About these data: all values are estimated by a machine-learned model of the named method and are neither calculated nor measured. Some random noise has been added.

For a system consisting of the As-Mn pair (As_O–Mn_i) in wurtzite ZnO, the ML-estimated HSE06 pairing energy (positive if bound) for neutral pair from neutral constituents is about 2.3 eV.
The ML-estimated HSE06 binding energy of the complex for neutral pair from neutral constituents (energy cost of separating the pair) for the H–H complex (H_O–H_O) in ZnO is -0.2 eV.
The short answer is that the ML-estimated HSE06 Eb (positive = bound) for neutral pair from neutral constituents for a defect pair of tellurium incorporated on the oxygen sublattice and a strontium-site vacancy (Te_{O}–V_{Sr}) in tetragonal SrTiO3 (I4/mcm, tetragonal) is 3.2 eV.
Modelling Re on In's site next to interstitial Mn in InGaZnO4 (P2/m, an ordered alloy) with ML-estimated HSE06, one finds that the association energy (neutral pair from neutral constituents, positive means attraction) is 1.6 eV.
Entry for the Mn adatom and substitutional Fe on the Mo site side by side in single-layer MoS2: ML-estimated HSE06 defect binding energy (pair and separate parts all uncharged, positive means bound) = about 3.4 eV.
Result for $\mathrm{Ta_{Sc}}$–$\mathrm{P_{O}}$ in C-type Sc$_2$O$_3$, ML-estimated HSE06 level, binding energy of the complex for neutral defects (positive = bound): 3.0 eV.
In this work, the Eb for neutral defects (> 0 is attractive) for Ga on Be's site next to P on O's site in wurtzite BeO (P63mc) at the ML-estimated HSE06 level is about 5.5 eV.
When interstitial Co next to interstitial Li in 2H-WSe2 (P63/mmc) is treated with ML-estimated HSE06, the pairing energy (neutral defects, isolated defects minus complex) is 0.6 eV.
With ML-estimated HSE06, the binding energy of the complex for neutral defects (positive means attraction) for a defect pair of strontium incorporated on the zinc sublattice and a sulfur monovacancy (Sr$_{\mathrm{Zn}}$–V$_{\mathrm{S}}$) in zinc-blende ZnS is 1.82 eV.
